Compound; Space group; Functional; Result
lanthanum zirconium beryllium oxide La2ZrBeO2; #72; ML-r²SCAN; Im ε_inter at ħω = 1.25 eV 23
Au3 Ir2 Sc1 Si2; #35; ML-r²SCAN; cohesive energy with SOC 5.1 eV/atom